| Crystal | Space group | Method | ε$_{2}$ at 1 eV excluding the intraband (Drude) term |
|---|---|---|---|
| Ce2Ti3 | I4/mmm | ML-DFT-r2SCAN | 55 |
| Ga$_{15}$Ir$_{9}$Pr$_{2}$Sm$_{4}$ | Immm | ML-DFT-r2SCAN | 30 |
| Pt$_{3}$Rh$_{2}$Ti | Pmmm | ML-DFT-r2SCAN | 65 |
| CN$_{2}$Pb$_{2}$Sc$_{4}$ | P$\bar{3}$m1 | ML-DFT-r2SCAN | 24 |
| CoGe$_{3}$Y | I4mm | ML-DFT-r2SCAN | 29 |
| GePd$_{7}$ | Fm$\bar{3}$m | ML-DFT-r2SCAN | 58 |
| NaTl4F12 | I4/mmm | ML-DFT-r2SCAN | 0.42 |
| Cu2Au8Ga | C2/m | ML-DFT-r2SCAN | 26 |
| In$_{6}$Ni$_{5}$Tc | Cmmm | ML-DFT-r2SCAN | 26 |
| Y2PdCu3Zn4 | P-4m2 | ML-DFT-r2SCAN | 37 |
| CuPd$_{2}$SiSr | P4/nmm | ML-DFT-r2SCAN | 28 |
| Ca$_{3}$Cu$_{2}$In$_{7}$ | R$\bar{3}$m | ML-DFT-r2SCAN | 36 |
| PtRhTe$_{2}$ | Amm2 | ML-DFT-r2SCAN | 28 |
| Al$_{3}$Mg | R$\bar{3}$m | ML-DFT-r2SCAN | 72 |
| Pt$_{7}$ScZn$_{14}$ | Pnma | ML-DFT-r2SCAN | 44 |
| Y6IrBr5 | C2/m | ML-DFT-r2SCAN | 10 |